Within ML-HSE06 with spin-orbit coupling where it matters, over all directions, chalcopyrite-type LiPN₂ is found to have a conduction-band effective mass of 0.55 m0.